Rough figures, taken from calculations and perturbed at random

Compound & Space group & Case & Functional & Result \\
\hline
zinc blende aluminum arsenide & F-43m & $\mathrm{Cr_{i}}$ migration, q=+1, unpaired electrons: 5 & approximate r2SCAN & 3D migration barrier 0.58 eV \\
HfZrO4 & Pc & Zn migration by the interstitial mechanism, ordered ferroelectric, charge 0 & approximate HSE06 & migration barrier E$_{m}$ in the [1 0 0] direction 1.94 eV \\
zinc blende cadmium telluride & F-43m & $\mathrm{He_{i}}$ migration, q=0 & approximate HSE06 & 3D migration barrier 0.84 eV \\
α-quartz germanium dioxide & P3$_{1}$21 & $\mathrm{P_{i}}$ migration, q=+5 & approximate HSE06 & migration barrier E$_{m}$ in the [0 0 1] direction 2.14 eV \\
diamond-cubic silicon & Fd-3m & diffusion of silicon-site tin via silicon vacancies, q=-1, unpaired electrons: 1 & approximate HSE06 & 3D migration barrier 1.3 eV \\
zinc blende gallium phosphide & F-43m & $\mathrm{Au_{i}}$ migration, q=-1 & approximate r2SCAN & 3D migration barrier 1.11 eV \\